Neural-network predictions for known or invented materials (not simulated directly):

Within ML-r2SCAN+rVV10, amorphous La84Y10N6 oxide (remark: a learned potential made the glass) is found to have a Young's modulus (Y) of 80 GPa.
Within ML-r2SCAN, Ta$_{44}$Ti$_{37}$Nb$_{19}$ metallic glass (remark: a learned potential made the glass; the modulus is about 15% above a fully relaxed glass's) is found to have a Young's modulus (Y) of 100 GPa.
amorphous Co70B16P14 was studied in ML-r2SCAN (remark: a learned potential made the glass; the modulus is about 15% above a fully relaxed glass's), where its Young's modulus (Y) equals 178 GPa.
a-Ge$_{31}$Si$_{6}$Te$_{63}$ was studied in ML-r2SCAN+rVV10 (remark: a learned potential made the glass), where its Young's modulus (Y) equals 22.2 GPa.
amorphous Pb42Bi42Sb16 oxide was studied in ML-r2SCAN+rVV10 (remark: a learned potential made the glass), where its Young's modulus (Y) equals 34.1 GPa.
a-B$_{0.71}$La$_{0.16}$Zr$_{0.13}$O$_{0.953}$N$_{0.408}$ was studied in ML-r2SCAN+rVV10 (remark: a learned potential made the glass), where its Young's modulus (Y) equals 78 GPa.
Co$_{82}$Hf$_{10}$B$_{8}$ metallic glass was studied in ML-r2SCAN (remark: a learned potential made the glass; the modulus is about 15% above a fully relaxed glass's), where its Young's modulus (Y) equals 153 GPa.
amorphous Ga32Ti27Al27Hf14 oxide was studied in ML-r2SCAN+rVV10 (remark: a learned potential made the glass), where its Young's modulus (Y) equals 130 GPa.
amorphous As73Hf15Sn12 oxide was studied in ML-r2SCAN+rVV10 (remark: a learned potential made the glass), where its Young's modulus (Y) equals 59 GPa.
amorphous Fe85Co8P7 was studied in ML-r2SCAN (remark: a learned potential made the glass; the modulus is about 15% above a fully relaxed glass's), where its Young's modulus (Y) equals 147 GPa.
a-Si$_{12}$Sb$_{9}$Se$_{79}$ was studied in ML-r2SCAN+rVV10 (remark: a learned potential made the glass), where its Young's modulus (Y) equals 13.2 GPa.
Within ML-r2SCAN+rVV10, amorphous 65.8Ta$_{2}$O$_{5}$·29.1GeO$_{2}$·5.1Al$_{2}$O$_{3}$ (remark: a learned potential made the glass) is found to have a Young's modulus (Y) of 87 GPa.
Within ML-r2SCAN+rVV10, amorphous 62GeO$_{2}$·38HfO$_{2}$ (remark: a learned potential made the glass) is found to have a Young's modulus (Y) of 81 GPa.
a-Co$_{26}$Zr$_{10}$Ge$_{64}$ was studied in ML-r2SCAN (remark: a learned potential made the glass; the modulus is about 15% above a fully relaxed glass's), where its Young's modulus (Y) equals 94 GPa.
Within ML-r2SCAN+rVV10, a-Si$_{0.51}$Zr$_{0.26}$B$_{0.23}$O$_{0.865}$N$_{0.68}$ (remark: a learned potential made the glass) is found to have a Young's modulus (Y) of 118 GPa.
Within ML-r2SCAN+rVV10, amorphous Zr36Zn30In24Ga10 oxide (remark: a learned potential made the glass) is found to have a Young's modulus (Y) of 113 GPa.
amorphous 66HfO$_{2}$·34GeO$_{2}$ was studied in ML-r2SCAN+rVV10 (remark: a learned potential made the glass), where its Young's modulus (Y) equals 117 GPa.
a-Y$_{71}$H$_{29}$ (density 2.897 g/cm³) was studied in ML-r2SCAN+rVV10 (remark: a learned potential made the glass), where its Young's modulus (Y) equals 86 GPa.
amorphous 50P$_{2}$O$_{5}$·25.4Al$_{2}$O$_{3}$·24.6SiO$_{2}$ was studied in ML-r2SCAN+rVV10 (remark: a learned potential made the glass), where its Young's modulus (Y) equals 61 GPa.
Within ML-r2SCAN+rVV10, amorphous Hf68Zn32 oxide (remark: a learned potential made the glass) is found to have a Young's modulus (Y) of 133 GPa.
Within ML-r2SCAN+rVV10, amorphous 77SiO$_{2}$·20TiO$_{2}$·3HfO$_{2}$ (remark: a learned potential made the glass) is found to have a Young's modulus (Y) of 64 GPa.
Within ML-r2SCAN+rVV10, amorphous Si51Ba29Mg20 oxide (remark: a learned potential made the glass) is found to have a Young's modulus (Y) of 62 GPa.
Within ML-r2SCAN+rVV10, a-Si$_{0.46}$Al$_{0.29}$Y$_{0.25}$O$_{0.627}$N$_{0.736}$ (remark: a learned potential made the glass) is found to have a Young's modulus (Y) of 155 GPa.
amorphous B74Co17Ba9 was studied in ML-r2SCAN (remark: a learned potential made the glass; the modulus is about 15% above a fully relaxed glass's), where its Young's modulus (Y) equals 146 GPa.
Within ML-r2SCAN, Nb$_{51}$Ti$_{49}$ metallic glass (remark: a learned potential made the glass; the modulus is about 15% above a fully relaxed glass's) is found to have a Young's modulus (Y) of 87 GPa.
a-Ti$_{54}$Si$_{10}$H$_{36}$ (density 2.226 g/cm³) was studied in ML-r2SCAN+rVV10 (remark: a learned potential made the glass), where its Young's modulus (Y) equals 134 GPa.
amorphous Sr74Ta26 oxide was studied in ML-r2SCAN+rVV10 (remark: a learned potential made the glass), where its Young's modulus (Y) equals 60 GPa.
amorphous Al66Si20Ga14 oxynitride with 50% N was studied in ML-r2SCAN+rVV10 (remark: a learned potential made the glass), where its Young's modulus (Y) equals 185 GPa.
Within ML-r2SCAN+rVV10, amorphous Hf75Zn25 oxide (remark: a learned potential made the glass) is found to have a Young's modulus (Y) of 138 GPa.
amorphous Hf54In46 oxide was studied in ML-r2SCAN+rVV10 (remark: a learned potential made the glass), where its Young's modulus (Y) equals 126 GPa.
a-B$_{0.58}$Si$_{0.42}$O$_{1.14}$N$_{0.38}$ was studied in ML-r2SCAN+rVV10 (remark: a learned potential made the glass), where its Young's modulus (Y) equals 62 GPa.
Within ML-r2SCAN+rVV10, amorphous 77.2TiO$_{2}$·16.9SiO$_{2}$·5.8Ga$_{2}$O$_{3}$ (remark: a learned potential made the glass) is found to have a Young's modulus (Y) of 107 GPa.